Approximate values from a learned model for possibly hypothetical materials (not calculations):

Ti2IBr2Cl (Pmn21); ML-r2SCAN+U+rVV10; predicted electronic band gap 2.1 eV
amorphous titanium zirconium aluminum oxide (Zr/(Ti+Zr+Al) = 0.42, Al/(Ti+Zr+Al) = 0.12); ML-r2SCAN+rVV10 (remark: a learned potential made the glass); E 134 GPa
In5Al9N14 (Cccm); ML-DD-r2SCANH with spin-orbit coupling; predicted electronic band gap 3.2 eV
La3In contact on In2AsP(110); ML-r2SCAN with HSE06 band edges (remark: this method failed a lab check); n-type SBH -0.2 eV
Ge/SiGe (96.875% Ge) interface, pseudomorphic on Ge(001); ML-HSE06 + SOC (remark: this method failed a lab check); VBO (Ge relative to Si0.03125Ge0.96875) 0.0 eV
FeHf6Ge2 (P-62m), diffusion of interstitial Ge, path: the easiest; ML-r2SCAN on a learned potential's paths; diffusion energy barrier 1.1 eV
CoNi2Sc6 (Immm); ML-r²SCAN; unscreened plasma frequency 1.5 eV
amorphous Hf45Al41Ta14 oxide; ML-r2SCAN+rVV10 (remark: a learned potential made the glass); formation energy per atom -3.4 eV atom⁻¹
Sn10Ni9Sc10As3 (Pmmm); ML-r²SCAN; unscreened plasma frequency 2.4 eV
RhCoCaO4 (Pnma), (210) surface plane, from the bulk band edges; ML-HSE06; ionisation energy 5.8 eV
Mg4Ca6O15 (Fmm2), (100) surface; ML-r²SCAN; ionisation energy 4.4 eV
HgCd3Be8Te12 (P2_13), (100) surface plane, from the bulk band edges; ML-r²SCAN; ionisation energy 5.4 eV
Al2BaSe4 (I-4), Si_Al; an ML model of the study of a defect (r2SCAN+rVV10, against HSE06's band edges, with one trapped carrier's self-interaction removed) (remark: further charges may be stable); ΔHf of the defect at EF = E_VBM + Eg/2 in its most favorable growth limit 0.6 eV
Os(0001) coating on LiAlO2(100) (γ-LiAlO2 type); ML-r2SCAN+rVV10 (remark: this method failed a lab check); work of separation W_sep 0.7 J/m^2
Ta(110) coating on Al2SiO5(101) (andalusite type); ML-r2SCAN+rVV10 with HSE06 band edges; n-type SBH 2.5 eV
Ag5ScY4 (R-3c); ML-r²SCAN; formation enthalpy -0.3 eV atom⁻¹
Ni2TlAs5Se10 (I4/mmm); ML-r2SCAN+rVV10; formation enthalpy -0.2 eV atom⁻¹
a-SiHfON (20.1 at.% Si, 16.4 at.% Hf, 44.4 at.% O and 19 at.% N); ML-r2SCAN+rVV10 (remark: a learned potential made the glass); E 129 GPa
Zr2Au2In (P4/mbm), In and Au on each other's sites, charge: 0; ML-r²SCAN; close anti-site pair energy 1.2 eV
AlGaN (75% Al)/In0.25Al0.0625Ga0.6875N interface, pseudomorphic on GaN(0001); ML-HSE06 + SOC (remark: this method failed a lab check); VBO (Al0.75Ga0.25N relative to In0.25Al0.0625Ga0.6875N) -0.7 eV
amorphous silicon calcium aluminum oxide (Ca/(Si+Ca+Al) = 0.38, Al/(Si+Ca+Al) = 0.1); ML-r2SCAN+rVV10 (remark: a learned potential made the glass); formation energy per atom -3.2 eV atom⁻¹
AgMnTe2O8 (C2/m); ML-HSE06; predicted electronic band gap 1.5 eV
Mo-B-Cr metallic glass (12 at.% B and 3 at.% Cr, balance Mo); ML-r²SCAN (remark: a learned potential made the glass); dens. 9.5 g/cm³
CrGaS3 (Pnma); ML-r²SCAN; K0 39 GPa
amorphous Si39Hf35Ti26 oxide; ML-r2SCAN+rVV10 (remark: a learned potential made the glass); formation energy per atom -3.3 eV atom⁻¹
CuCdTlAs2S5 (P-1); ML-r2SCANh; high-frequency relative permittivity 6.9
Pd3Ni3Ti2 (Cm); ML-HSE06; predicted electronic band gap 0.0 eV
In0.5Ga0.5As/MgS0.4375Se0.5625 on InP(110); ML-HSE06 + SOC (remark: this method failed a lab check); CBO (MgS0.4375Se0.5625 relative to In0.5Ga0.5As) 1.0 eV
NbTh4Si7Ge (P-3m1); ML-r²SCAN; K0 115 GPa
Pt3ScLa2Si4 (P-4m2); ML-r²SCAN; unscreened plasma frequency 3.6 eV
SnIr (Pnma), pair of Sn_Ir and Ir_Sn antisite defects, charge: 0; ML-r²SCAN; close anti-site pair energy 2.7 eV
W2Ba3O8 (C2); ML-r2SCAN+U and HSE06; high-frequency relative permittivity 4.0